Surrogate-model predictions

estimated r²SCAN+rVV10 run on TiTe2(0001)/BaAgP(0001) (remark: this method failed a lab check: work of separation) finished: W_sep = 0.71 J m-2
estimated r²SCAN+rVV10 run on LaGa2(10-12)/ThOTe(001) (remark: this method failed a lab check: work of separation) finished: W_sep = 0.97 J m-2
estimated r²SCAN+rVV10 run on Mo5Si3(101)/CoPt(001) finished: W_sep = 4.43 J m-2
estimated r²SCAN+rVV10 run on Im-3m K(100) on Im-3m Na(100) finished: W_sep = 0.28 J m-2
estimated r²SCAN+rVV10 run on NdBO3(011)/Al4C3(0001) finished: W_sep = 1.17 J m-2
estimated r²SCAN+rVV10 run on YZn(100)/Ir3Si(001) finished: W_sep = 5.34 J m-2
estimated r²SCAN+rVV10 run on hexagonal YSi2(11-20)/Sr2Nb5O9(001) finished: W_sep = 1.14 J m-2
estimated r²SCAN+rVV10 run on hexagonal NbN(10-11)/MgH2(110) (remark: this method failed a lab check: work of separation) finished: W_sep = 2.19 J m-2
estimated r²SCAN+rVV10 run on TaO2(100)/AlAsO4(01-12) (remark: this method failed a lab check: work of separation) finished: W_sep = 1.84 J m-2
estimated r²SCAN+rVV10 run on P42/mnm CrO2(110) on I4/mmm Sm2O2Te(101) (remark: this method failed a lab check: work of separation) finished: W_sep = 1.52 J m-2
estimated r²SCAN+rVV10 run on Pb(111) on top of Sr-terminated SrZrO3(101) (remark: this method failed a lab check: a work of adhesion's change between two substrates) finished: W_sep = 0.58 J m-2
estimated r²SCAN+rVV10 run on Tm(0001)/Nb5N6(0001) finished: W_sep = 3.32 J m-2
estimated r²SCAN+rVV10 run on K2HgO2(110)/CsICl2(10-11) finished: W_sep = 0.3 J m-2
estimated r²SCAN+rVV10 run on YPt3(110)/YPo(100) finished: W_sep = 2.89 J m-2
estimated r²SCAN+rVV10 run on Li2S(111)/YPO4(100) finished: W_sep = 0.55 J m-2
estimated r²SCAN+rVV10 run on YGa2(11-20)/PdTe2(0001) finished: W_sep = 1.57 J m-2
estimated r²SCAN+rVV10 run on RbF(100)/cubic CdS(100) finished: W_sep = 0.53 J m-2
estimated r²SCAN+rVV10 run on Fm-3m GeTe(110) on I-42d MgSiAs2(100) finished: W_sep = 0.57 J m-2
estimated r²SCAN+rVV10 run on CdP2(100)/GeF2(100) finished: W_sep = 0.45 J m-2
estimated r²SCAN+rVV10 run on Fm-3m Cu(110) on Fm-3m GeTe(110) (remark: this method failed a lab check: work of separation) finished: W_sep = 1.81 J m-2
estimated r²SCAN+rVV10 run on Ba3V2O8(0001)/trigonal GeO2(10-10) finished: W_sep = 0.61 J m-2
estimated r²SCAN+rVV10 run on TaB2(10-11)/KO(111) (remark: this method failed a lab check: work of separation) finished: W_sep = 0.51 J m-2
estimated r²SCAN+rVV10 run on Pd(111) on MgB2(10−11) (aluminium diboride structure) (remark: this method has passed no lab check, and failed one on pairs that react) finished: W_sep = 3.84 J m-2
estimated r²SCAN+rVV10 run on Al(111)/BaF2(111) (remark: this method failed a lab check: work of separation) finished: W_sep = 0.49 J m-2
estimated r²SCAN+rVV10 run on CuPd(110) on top of Ga-terminated Ti2GaC(0001) (remark: this method has passed no lab check, and failed one on pairs that react) finished: W_sep = 3.61 J m-2
estimated r²SCAN+rVV10 run on Nb2AlC(0001)/LaRh2(111) finished: W_sep = 3.37 J m-2
estimated r²SCAN+rVV10 run on NdGa2(10-11)/ZrPtGe(100) finished: W_sep = 2.85 J m-2
estimated r²SCAN+rVV10 run on Fm-3m Co2MnSi(110) on P21/m TiS3(10-1) (remark: this method failed a lab check: work of separation) finished: W_sep = 1.8 J m-2
estimated r²SCAN+rVV10 run on Ca(111) on top of Ta-terminated tungsten carbide-type TaN(10−12) (remark: this method has passed no lab check, and failed one on pairs that react) finished: W_sep = 2.11 J m-2
estimated r²SCAN+rVV10 run on Mo2C(010)/MgF2(110) (remark: this method failed a lab check: work of separation) finished: W_sep = 0.88 J m-2
estimated r²SCAN+rVV10 run on PtGeSe(010)/cubic CuI(100) finished: W_sep = 0.56 J m-2
estimated r²SCAN+rVV10 run on P63/mmc LiNbO2(0001) on I4/mmm KAgO(101) finished: W_sep = 1.2 J m-2